Estimated by a model fitted to DFT

When the Be_Si-N_i pair in 4H-SiC [P63mc] is calculated with surrogate HSE06 (remark: shallow levels aren't counted), the 0/-1 level below the conduction band minimum is 1.73 eV.

When Zn occupying one Al site and a vacancy left by a missing O atom on neighbouring sites in theta-Al2O3 [C2/m] is calculated with estimated HSE06, the binding energy (attraction positive) for Zn_Al(-1) + v_O(+2) → Zn_Al–v_O(+1) is 1.78 eV.

When interstitial Ru diffusion in HfO2 [Pca21] (polar orthorhombic, charge +4) is calculated with estimated r2SCAN, the kinetic barrier to long-range diffusion is 2.99 eV.

We ran ML-estimated HSE06 hybrid DFT on a complex of a substitutional Al impurity at the Ga site and the vanadium interstitial in monoclinic gallium(III) oxide (remark: shallow levels aren't counted) and found that its ε(+/2+) − Ev is 3.2 eV.

We ran ML-estimated HSE06 on the Pd_Si-Zn_Si pair in diamond cubic Si [Fd-3m] and found that its binding energy with the Fermi level at the conduction band's bottom is 0.55 eV.

When a nearest-neighbor pair of substitutional Mg on the In sublattice and Ca at an In site in zinc-blende InP [F-43m] is calculated with ML-HSE06, the fixed-charge binding energy (q = 0) is 0.04 eV.

When Ca on Al's site next to interstitial N in 2H-AlN is calculated with estimated HSE06 (remark: shallow levels aren't counted), the +1/0 level relative to the VBM is 1.22 eV.

We ran ML-HSE06 on the Ba_Zn-Ni_Zn complex in wurtzite ZnO and found that its fixed-charge binding energy for Ba_Zn(0) + Ni_Zn(+1) → Ba_Zn–Ni_Zn(+1) is 0.25 eV.